Surrogate-model predictions:

Task: estimate the ML-HSE06 result for the (110) surface plane of InLa3Se6 (#36) (from the bulk band edges).
Answer: ionisation energy 5.89 eV

Q: What does ML-r2SCAN+U give for the (100) surface plane of Al2F6Mn (#15) (from the bulk band edges)?
A: The ionisation energy is 6.98 eV.

Task: estimate the ML-r2SCAN result for the (100) surface plane of AgBGeO4 (#82) (from the bulk band edges).
Answer: ionisation energy 7.55 eV

Task: estimate the ML-HSE06 result for the (10-2) surface plane of BrCl3Co2O4Sr4 (#11) (from the bulk band edges).
Answer: ionisation energy 5.65 eV

Task: estimate the ML-r2SCAN+rVV10 result for the (150) surface plane of Ba2CsPaS5 (#71) (from the bulk band edges).
Answer: ionisation energy 4.85 eV

Q: What does ML-HSE06 give for the (10-1) surface plane of S3W (#14) (from the bulk band edges)?
A: The ionisation energy is 5.55 eV.

Q: What does ML-HSE06 give for the (112) surface of MnO (P42/mmc) (from the bulk band edges)?
A: The ionisation energy is 4.82 eV.

Q: What does ML-HSE06 give for the (01-12) surface plane of F6SiZn (#148) (from the bulk band edges)?
A: The ionisation energy is 11.98 eV.